# Predictions of a model fitted to DFT for possibly hypothetical materials (not first-principles results)

ML-r²SCAN run on rhombohedral Sc3IO6 (R-3) finished: maximum IR mode intensity = 2495 km/mol
ML-r²SCAN run on tetragonal Ca2Ni2Ge (P4/mbm) finished: average speed of sound = 2.9 km/s
ML-r2SCAN+U run on BaCr2RuO6 (P-4m2) finished: Debye temperature Θ_D based on the mean phonon frequency ⟨ω⟩ = 696 K
ML-r²SCAN run on tetragonal LaC4O4 (I4_1/amd) finished: lattice vibrational free energy at 200 K = 92 meV per atom
ML-r²SCAN run on CaSeO4 (Ibca), (011) surface finished: occupied surface-state energy relative to the VBM = 0.29 eV
ML-r²SCAN run on tetragonal zinc carbodiimide (ZnCN2) (I-42d), (110) surface finished: mean in-plane tensile surface stress = -0.3 N/m
ML-r²SCAN run on monoclinic LaWO4 (P2_1/c) finished: E = 152 GPa
ML-r2SCAN+rVV10 run on orthorhombic SrCaY3Se2S2F2 (Cmm2) finished: atomization energy per atom = 5.5 eV atom⁻¹
ML-r2SCAN+rVV10 shifted to the HSE06 gap run on rhombohedral K2TlPuCl6 (R3) finished: optical birefringence (λ → ∞) = 0.011
ML-r²SCAN run on Ta5Fe15Pt12 (Pmc21) finished: abs((N_↑ − N_↓)/(N_↑ + N_↓)) at E_F = 34 %
ML-r²SCAN run on orthorhombic YIn3Se4 (Cmmm) finished: unscreened intraband plasma energy = 2.6 eV
ML-r2SCAN+U run on triclinic FeTeF6 (P-1) finished: universal anisotropy factor A_U = 6
ML-HSE run on orthorhombic CsCrO2F3 (Cmcm) finished: electronic zero-frequency reflectivity R(0) = 0.048
ML-r²SCAN run on orthorhombic Mg4Cu24AsP3 (Pmm2) finished: reflectance at a wavelength of 633 nm = 62 %
ML-r2SCAN+rVV10 run on rhombohedral Y4P3 (R-3m) finished: average interband ε₂ between 800 and 2500 nm = 19
ML-r²SCAN run on monoclinic selenium(VI) oxide (SeO3) (P2_1/c) finished: Frohlich constant for electrons = 2.1
ML-r2SCAN+rVV10 run on V3Si(111)/Pd(111) junction finished: contact potential difference Φ(V3Si) − Φ(Pd) = -1.4 eV
ML-r²SCAN run on ZrCu2Cd (Fm-3m) finished: imaginary part of the dielectric constant due to interband transitions at 1.5 eV = 19
ML-r²SCAN run on tetragonal ZrGa5Al (P4/mmm) finished: atomization energy per atom = 3.6 eV atom⁻¹
ML-r2SCAN+rVV10 run on rhombohedral Nb6Bi3Te8Se6 (R3m) finished: imaginary part of the dielectric constant due to interband transitions at 1 eV = 7
ML-r2SCAN+rVV10 run on orthorhombic Y8BiAsSe6 (Pmmm) finished: mass per unit volume = 6.1 g/cc
ML-r²SCAN run on Hf2MgAl (P4/mmm) finished: second-order elastic constant C13 = 74 GPa
ML-r²SCAN run on tetragonal zinc silicon diarsenide (ZnSiAs2) (I-42d), (001) surface finished: predicted surface gap = 0.8 eV
ML-r²SCAN run on hexagonal BiInTe2 (P6_3/mmc) finished: smallest principal plasma frequency = 1.0 eV
ML-r2SCAN+U run on Zn2Ti5O9 (Pmm2) finished: ∂E_g/∂p = -15 meV/GPa
ML-r²SCAN run on tetragonal Pd5B3 (P4/mmm) finished: C_abs/V of a small sphere in water (700–1350 nm) = 6.6 μm²/μm³
ML-r²SCAN run on orthorhombic Mg2Ag2Pd3 (Cmmm) finished: reflectance at a wavelength of 633 nm = 64 %
ML-r²SCAN run on tetragonal Sc4HfNi5 (P4/mmm) finished: plasmonic figure of merit −ε′/ε″ at 633 nm = 0.1
ML-r2SCAN+rVV10 shifted to the HSE06 gap run on Cs2Cu2PtS4 (P42/mcm) finished: direct absorption coefficient at 589 nm = 1 per μm
ML-r2SCAN+rVV10 run on Rh2P(100)/Ag3PS4(100) junction finished: interface dipole potential step ΔV = -0.5 eV
ML-r2SCAN+rVV10 shifted to the HSE06 gap run on tetragonal Rb2Ba2Tl2AsAt9 (I4mm) finished: long-wavelength limit of the optical refractive index n_∞ = 2.4
ML-r²SCAN run on amorphous Ni30Co34P20Si16 (remark: a learned potential made the glass) finished: mean coordination = 11